- Nb20Pd2Pt3W15 in P-3, (11-20) surface: an ML model of the study of adsorption in HSE06 (starting from r2SCAN+rVV10's structures) DFT-HSE06 adsorption energy of atomic sulfur -3.37 eV
- Ag1 O12 Pu4 in C2/m, (20-1) slab: ML-r²SCAN meta-GGA (r2SCAN) adsorption energy for *F 1.17 eV
- kesterite Ag₂CdSnSe₄, (100) slab: ML-RPBE RPBE adsorption energy of OH 0.72 eV
- Hf15WN16 in Im-3m, (100) surface: ML-r²SCAN meta-GGA (r2SCAN) adsorption energy for *H -0.97 eV
- O6 U1 V2 in P-1, (10-1) slab: ML-RPBE H adsorption energy (RPBE) -0.08 eV
- MgBeSi2P4 in I-4, (100) surface: ML-RPBE H adsorption energy (RPBE) -0.23 eV
- Rh2InGa in Fm-3m, (110) surface: ML-RPBE N adsorption energy (RPBE) 0.95 eV
- Ag1 Rh1 Se2 in P6₃/mmc, (20-23) slab: an ML model of the study of adsorption in HSE06+D4 (starting from r2SCAN's structures) energy change on hydrogen adsorption using the HSE06 hybrid functional with Grimme's D4 dispersion -0.13 eV